# Values estimated by a neural network for possibly hypothetical materials

Ag3BaPd in R-3, No. 148 / ML-DFT (r2SCAN) / net spin moment 0.000 μB per atom